A fitted model's guesses for known or invented materials.

WSi in P4/mmm, tetragonal by ML-PBEsol => rigidity modulus 160 GPa
LaSc0.5In0.5O3/NaTaO3 (substrate: LaGaO3(001)) by an ML model of a dielectric-dependent hybrid with spin–orbit coupling (remark: this method failed a lab check) => conduction-band offset (NaTaO3 minus LaSc0.5In0.5O3) -2.5 eV
Ba2Ge2C3 in C2/m, monoclinic by ML-r2SCAN => enthalpy of formation -0.3 eV per atom
Se-doped Al at 500 K by ML-r2SCAN => free energy of grain boundary segregation -0.9 eV
CoSe3 in P4/mmm by ML-r2SCAN => B_0 82 GPa
Ta4Co5Sb5 in I-4, (100) surface by ML-r2SCAN => ionization potential 4.2 eV
TiSnF6 in P1, (110) surface, from the bulk band edges by ML-HSE06 => ionization potential 8.5 eV
ScSbSe3 in R3m, rhombohedral, H_i, at the defect's most favorable μ limit by ML-r2SCAN+rVV10 with HSE06 band edges (remark: further charges may be stable) => E_form (E_F at midgap) 1.5 eV